Properties predicted by machine learning for materials that may not exist (not calculations).

Calculations on Sr2ZnO3 in P-3m1 with ML-r2SCAN yield an ε(0) of 24.3. Calculations on B-terminated aluminium diboride-structured TaB2 (0001) with a Pt (001) overlayer with ML-r2SCAN+rVV10 (remark: this method failed a lab check) yield a work of separation (WoS) of 4.32 J m-2. With ML-r2SCAN, we obtain for LaYCu4Pt5Au5 in I4/mmm an estimated bandgap of 0.00 eV. Calculations on InAs0.875Sb0.125/Al0.625Ga0.375As0.1875Sb0.8125 on InAs(110) with ML-HSE06+SOC (remark: this method failed a lab check) yield a barrier height for electrons going from the first layer to the second layer of 1.28 eV. With ML-r2SCAN+rVV10, we obtain for a Sr3S2Se(10-12) slab in P-3m1 (from the bulk band edges) an E_vac − E_VBM of 4.75 eV. With ML-r2SCAN, we obtain for Rb3Sr(CO3)(PO4) in P21 an effective mass (holes) of 19.6 m0. Calculations on Sr2InRh3O8 in R3m with ML-r2SCAN yield an effective mass (holes) of 4.4 m0. Calculations on P4/ncc Sr3SiO5(101) on R-3c Al2O3(0001) with ML-r2SCAN+rVV10 with HSE06 band edges yield a barrier height for holes going from the film to the substrate of 1.52 eV. Calculations on Sb on Zn's site in ZnSbAsO6 in P42nm with ML-r2SCAN with HSE06 band edges (remark: further charges may be stable) yield a transition level ε(+/0) measured from the VBM of 2.83 eV. With ML-r2SCAN, we obtain for Ca2CuRhN2 in Pmmm a shear modulus μ of 53 GPa. With ML-r2SCAN, we obtain for Be3Zn3Si4GeO12 in R3m an electron effective mass m* of 0.66 m0. Calculations on AlYF6 in Fm-3m with ML-HSE06 yield an estimated bandgap of 9.86 eV. Calculations on a Cs6OCl4(01-12) slab in R-3c with ML-r2SCAN+rVV10 yield a surface energy of 0.24 J m-2. Calculations on ScRh on GaN(10-10) with ML-r2SCAN with HSE06 band edges (remark: this method failed a lab check) yield an n-SBH of 0.63 eV. With ML-r2SCAN+rVV10, we obtain for Pnma YCrO3(100) on F-43m SiC(110) (remark: this method failed a lab check) a work of interfacial separation of 3.36 J m-2. With ML-RPBE, we obtain for a Gd2TiO5(011) slab in Cmcm an E_ads(C) from RPBE of 4.49 eV.